* titanium monoxide (001)/aluminum arsenide (110) stack, coincidence cell 2: ML-r²SCAN+rVV10 (remark: this method failed a lab check) work of separation 1.51 J m⁻²
* erbium(101̄0)/indium monoselenide (0001) [P6̄m2] stack: ML-r²SCAN+rVV10 (remark: this method failed a lab check) work of separation 2.31 J m⁻²
* tantalum diantimonide (001)/Sr₃Sn₂O₇(100) stack: ML-r²SCAN+rVV10 (remark: this method failed a lab check) work of separation 1.28 J m⁻²
* ruthenium dioxide (101)/hexagonal lanthanum(0001) stack: ML-r²SCAN+rVV10 (remark: this method failed a lab check) work of separation 4.86 J m⁻²
* cubic cadmium sulfide (111)A/KErTe₂(0001) stack: ML-r²SCAN+rVV10 (remark: this method failed a lab check) work of separation 0.70 J m⁻²
* P4/mcc TaTe4(100) on Fd-3m La2Zr2O7(110): ML-r²SCAN+rVV10 (remark: this method failed a lab check) work of separation 0.27 J m⁻²
* Fm-3m CoSi2(111) on Pnma Sb2S3(100): ML-r²SCAN+rVV10 (remark: this method failed a lab check) work of separation 0.70 J m⁻²
* zirconium monosulfide (001)/KLaO₂(101̄4) stack: ML-r²SCAN+rVV10 (remark: this method failed a lab check) work of separation 0.51 J m⁻²
* I4/mmm Th2N2Te(101) on I-42d CuInS2(110): ML-r²SCAN+rVV10 (remark: this method failed a lab check) work of separation 0.94 J m⁻²
* P63/mmc AuSn(10-11) on P42/mnm MgSb2O6(001): ML-r²SCAN+rVV10 (remark: this method failed a lab check) work of separation 1.76 J m⁻²
* zinc orthostannate (010) [spinel (110)]/lead selenide (100) stack, coincidence cell 3: ML-r²SCAN+rVV10 (remark: this method failed a lab check) work of separation 1.16 J m⁻²
* copper(111)/AlB2-type yttrium disilicide (112̄0) stack: ML-r²SCAN+rVV10 (remark: this method failed a lab check) work of separation 2.33 J m⁻²
* Ima2 Sr2In2O5(100) on P63/mmc MoSe2(0001), fit 2: ML-r²SCAN+rVV10 (remark: this method failed a lab check) work of separation 0.52 J m⁻²
* strontium chloride (111)/nickel phosphorus trisulfide (001) stack: ML-r²SCAN+rVV10 (remark: this method failed a lab check) work of separation 0.20 J m⁻²
* LaZn₅(0001)/manganese arsenide (101̄0) stack: ML-r²SCAN+rVV10 (remark: this method failed a lab check) work of separation 1.95 J m⁻²
* lanthanum fluoride selenide (0001)/hafnium disulfide (0001) stack: ML-r²SCAN+rVV10 (remark: this method failed a lab check) work of separation 0.29 J m⁻²